compound	space group	case	theory	IP [eV]
RbPbClO6(21-30)	P6322	from the bulk band edges	ML-HSE06 hybrid DFT	8.3
Ca2MgAl2Zr3O12	P-1	(001) surface, from the bulk band edges	ML-HSE06 hybrid DFT	7.4
Ba3O4	Pbam	(041) surface, from the bulk band edges	ML-HSE06 hybrid DFT	3.7
W18CS35(310)	Cmc21	from the bulk band edges	ML-r²SCAN+rVV10	5.3
Ca4FeSbO8(010)	Cmmm	from the bulk band edges	ML-r²SCAN+U	4.5
BeHfN2(11-20)	P3m1	from the bulk band edges	ML-r2SCAN meta-GGA	4.3
C11H13BrO(201)	P21	from the bulk band edges	ML-HSE06 hybrid DFT	6.1
TiSn2N4(100)	P42/mbc	from the bulk band edges	ML-HSE06 hybrid DFT	6.3
Ca2TiO4(010)	Pbam	from the bulk band edges	ML-r2SCAN meta-GGA	4.8
copper antimony disulfide(101)	Pnma	from the bulk band edges	ML-HSE06 hybrid DFT	5.2
Ag2AsF12(100)	C2/c	from the bulk band edges	ML-HSE06 hybrid DFT	10.3
GeSeS(0001)	P-3m1	from the bulk band edges	ML-r²SCAN+rVV10	6.1